Estimated by a model fitted to DFT

fluorite-type HgF$_2$(100) covered by tetragonal ZnGeAs$_2$(100); surrogate r²SCAN+rVV10; work of separation 2 J/m²
I41md TaAs(103) on Ibam Ba2ZnSb2(110); surrogate r²SCAN+rVV10 (remark: this method failed a lab check: work of separation); work of separation 0.8 J/m²
Rb2PtCl6(111) (Fm-3m)/CaH2(001) (Pnma) junction; surrogate r²SCAN+rVV10; work of separation 0.6 J/m²
NaCl-type HoAs(100) covered by orthorhombic Y$_3$Ge$_5$(010); surrogate r²SCAN+rVV10; work of separation 1.2 J/m²